{"compound": "Fe₀.₇₈Ni₀.₁₄P₀.₀₈ glass", "method": "ML-r2SCAN", "remark": "a learned potential made the glass; the modulus is about 15% above a fully relaxed glass's", "E [GPa]": 143}
{"compound": "Cs2Li2Ni3Mn2O6(SbO4)2", "space_group": "P-1", "system": "(010) surface", "method": "ML-r2SCAN+U+rVV10", "valence band maximum below the vacuum level [eV]": 3.27}